These calculated values have been blurred a little, so none is exact.

With the approximate r2SCAN+rVV10 with HSE06 band edges functional, the ΔE$_{v}$ (film relative to the substrate) for P-1 Fe3Al2Si3(001) on R-3m Ge4As2Te7(0001) works out to 0.0 eV.
With approximate r2SCAN+rVV10 with HSE06 band edges, the ΔE$_{v}$ (film relative to the substrate) for SrGd$_{2}$O$_{4}$(001) on top of SrTe(100) (remark: 4f levels left out) is -2.86 eV.
With the approximate r2SCAN+rVV10 with HSE06 band edges functional, the ΔE$_{v}$ (film relative to the substrate) for Ta$_{2}$O$_{5}$(100) on top of GeS(100) works out to about -4.24 eV.
Based on approximate r2SCAN+rVV10 with HSE06 band edges, the ΔE$_{v}$ (film relative to the substrate) for Pnma SrGd2O4(001) on Fdd2 Ag2O3(010) (remark: 4f levels left out) is estimated at -0.31 eV.
For reference, the approximate r2SCAN+rVV10 with HSE06 band edges ΔE$_{v}$ (film relative to the substrate) for PbS(100) on top of PbZrO$_{3}$(001) is 1.7 eV.
According to approximate r2SCAN+rVV10 with HSE06 band edges, the ΔE$_{v}$ (film relative to the substrate) for Cm AlGa3N4(010) [wurtzite (11-20)] on Fdd2 TiP2S6(100) equals 0.27 eV.
Approximate r2SCAN+rVV10 with HSE06 band edges | Cm AlGa3N4(010) [wurtzite (11-20)] on Pm-3m LaAlO3(100) | ΔE$_{v}$ (film relative to the substrate) | about 1.09 eV
Entry for Te$_{3}$SeO$_{8}$(001) on top of Y$_{2}$SiO$_{5}$(20-1): approximate r2SCAN+rVV10 with HSE06 band edges ΔE$_{v}$ (film relative to the substrate) = 0.79 eV.
Result for AlF$_{3}$(01-12) on top of PbSe(100), approximate r2SCAN+rVV10 with HSE06 band edges level, ΔE$_{v}$ (film relative to the substrate): about -9.20 eV.
Based on approximate r2SCAN+rVV10 with HSE06 band edges, the ΔE$_{v}$ (film relative to the substrate) for LaCuO$_{2}$(01-12) on top of HgCdO$_{2}$(11-1) is estimated at 0.8 eV.
